Surrogate-model predictions

Task: estimate the ML-predicted r2SCAN+rVV10 result for rhombohedral HgIn(11-20) on top of cubic Fe3O4(100).
Answer: ideal work of separation (W_sep) 1.06 J/m2

Q: What does ML-predicted r2SCAN+rVV10 give for P63/mmc RhTe(10-11) on I4/mmm Bi2O2Te(101) (remark: this method failed a lab check: work of separation)?
A: The ideal work of separation (W_sep) is 1.42 J/m2.

Task: estimate the ML-predicted r2SCAN+rVV10 result for hexagonal NbN(10-10) on top of body-centered cubic Ta(110).
Answer: ideal work of separation (W_sep) 4.38 J/m2

Task: estimate the ML-predicted r2SCAN+rVV10 result for I-42d ZnSnAs2(110) on I4/mmm Pr2O2Te(103).
Answer: ideal work of separation (W_sep) 0.76 J/m2

Q: What does ML-predicted r2SCAN+rVV10 give for Pm-3m Ti3AlC(111) on F-43m AlAs(110) (remark: this method failed a lab check: work of separation)?
A: The ideal work of separation (W_sep) is 2.3 J/m2.

Q: What does ML-predicted r2SCAN+rVV10 give for cubic LaSn3(100) on top of cubic MgTe2(100) (remark: this method failed a lab check: work of separation)?
A: The ideal work of separation (W_sep) is 1.22 J/m2.

Q: What does ML-predicted r2SCAN+rVV10 give for Pt3Sn(111) on SrMoO3(110) (cubic perovskite structure) (remark: this method has passed no lab check, and failed one on pairs that react)?
A: The separation work is 1.51 J/m2.

Task: estimate the ML-predicted r2SCAN+rVV10 result for rhombohedral Bi(01-15) on top of orthorhombic BaPd(010).
Answer: ideal work of separation (W_sep) 1.07 J/m2

Task: estimate the ML-predicted r2SCAN+rVV10 result for B2 YbIn(110) on top of bcc Cs(100).
Answer: ideal work of separation (W_sep) 0.54 J/m2

Task: estimate the ML-predicted r2SCAN+rVV10 result for orthorhombic Hf3AlN(001) on top of hexagonal Re(10-10).
Answer: ideal work of separation (W_sep) 4.42 J/m2

Q: What does ML-predicted r2SCAN+rVV10 give for orthorhombic Pd3S(110) on top of ζ-Fe2N-type W2C(101)?
A: The ideal work of separation (W_sep) is 4.02 J/m2.

Q: What does ML-predicted r2SCAN+rVV10 give for hexagonal AuSn(10-10) on top of cubic LaSb(100)?
A: The ideal work of separation (W_sep) is 1 J/m2.